Estimates from a network trained on simulations

[ML-HSE06 with spin-orbit coupling] Ba₂AsBr [No. 166]: estimated band gap = 1.67 eV
[ML-r2SCAN] NbCu12AsP6S3 [I-4m2]: room-temperature resistivity = 45.3 micro-ohm cm
[ML-r2SCAN+rVV10] BaMnZnP [R-3]: Drude plasma energy ħΩ_p = 1.52 eV
[ML-r2SCAN] non-crystalline SrZrSiOx (Sr:Zr:Si = 52:27:21) (remark: a learned potential made the glass): εs = 13.3
[ML-r2SCAN+rVV10] amorphous Zn49Si21W19Mg11 oxide (remark: a learned potential made the glass): energy of formation from the elements = -2.24 eV/atom
[ML-r2SCAN] ScMn6Ga3Ge3 [P-3m1], (0001) surface: WF = 4.58 eV
[ML-r2SCAN with HSE06 band edges] ScGa7N8 [Cm], interstitial H, in the growth that favours it most (remark: further charges may be stable): formation energy (EF = Eg/2) = 1.12 eV
[ML-HSE06] LaClBr2 [P63/mmc]: ε∞ = 3.53
[ML-r2SCAN+rVV10 with HSE06 band edges] P6₃/mmc Ti₂GaN(101̄0) on a Cmcm Ta₃N₅(001) substrate (remark: this method failed a lab check): Schottky barrier to the conduction band = 0.11 eV
[ML-r2SCAN+U] ZnVMoO₄ [No. 15]: hole eff. mass = 3.5 m0
[ML-r2SCAN with HSE06 band edges] CaSnO₃ [No. 62], substitutional vanadium impurity at the tin site (remark: further charges may be stable): ε(0/−1) − Ev = 3.62 eV
[ML-r2SCAN] Ti₃GaC₂ MAX phase (101̄0): WF = 3.96 eV
[ML-r2SCAN+D3] non-crystalline As–Se (39 at.% As and 61 at.% Se) (remark: a learned potential made the glass): form. energy = -0.02 eV/atom
[ML-r2SCAN+D3] non-crystalline Ga–Te (9 at.% Ga and 91 at.% Te) (remark: a learned potential made the glass): form. energy = 0.03 eV/atom
[ML-PBEsol] ZrRuC (211) [No. 51]: WF = 3.92 eV
[ML-r2SCAN] BaSrSi [No. 129] (remark: without LO-TO splitting): highest-frequency Γ mode without LO–TO splitting = 208 cm^-1
[ML-r2SCAN] AlMgAu₄ [No. 216]: estimated band gap = 0.00 eV
[ML-r2SCAN+rVV10] amorphous Si57Ti43 oxide (remark: a learned potential made the glass): Young's modulus of elasticity = 68 GPa
[ML-r2SCAN+rVV10] non-crystalline ZrSiTaOx (Zr:Si:Ta = 57:37:6) (remark: a learned potential made the glass): Young's modulus of elasticity = 100 GPa
[ML-r2SCAN] CdInGaSeS₃ [No. 1]: shear modulus = 18.4 GPa
[ML-r2SCAN with HSE06's shift] amorphous Si82Ti18 oxide (remark: a learned potential made the glass; this method failed a lab check): estimated Tauc-plot optical bandgap = 5.05 eV
[ML-r2SCAN on a learned potential's paths] Y₂Hf₂N₃ [No. 12], nitrogen vacancy migration, path: the easiest: migration energy barrier = 2.97 eV
[ML-r2SCAN+rVV10] Sr(111) on VC(110) (rock salt structure) (remark: this method failed a lab check): ideal work of separation = 2.67 J m⁻²
[ML-r2SCAN+rVV10 with HSE06 band edges] RuAl(110) on KMgF3(110) (cubic perovskite structure): Schottky barrier to the conduction band = 3.31 eV